Output of a DFT surrogate for possibly hypothetical materials (not simulated directly):

Within ML-r²SCAN with HSE06's shift, amorphous Ge29N10Ag32Sn29 (remark: a learned potential made the glass; this method failed a lab check) is found to have a predicted Tauc-plot optical bandgap of 0.73 eV. Within ML-r2SCAN meta-GGA, Ho2NiGa8 (I-4) is found to have a heat of formation of -0.48 eV atom⁻¹. Within ML-r²SCAN+D3, amorphous Te41As40Se19 (remark: a learned potential made the glass) is found to have a formation energy of 0.08 eV atom⁻¹. Within ML-r2SCAN meta-GGA, Ba2CuS3 (C2/c) is found to have an ε_elec from r2SCAN of 6.93. Within ML-r2SCAN meta-GGA, Sc2Ni3 (Pnma) is found to have a bulk modulus B of 124 GPa. Within ML-HSE06 hybrid DFT, Rb2Al4O7 (C2) is found to have a predicted energy gap of 5.55 eV. Within ML-r2SCAN meta-GGA, PdW on amorphous HfO2 (remark: a learned potential made the glass) is found to have a work of adhesion Wad for rigid separation of 1.56 J/m2. a BaTe (100) (Fm-3m)/KAs (001) (P212121) heterostructure was studied in ML-r²SCAN+rVV10 with HSE06 band edges, where its valence band offset (BaTe relative to KAs) equals -1.33 eV.